Machine-learning estimates for materials that may not exist.

formula	space group	system	functional	surface energy γ [J/m²]
plutonium telluride Pu2Te5	Cmcm, No. 63	(0 1 0) facet	ML-r2SCAN	0.11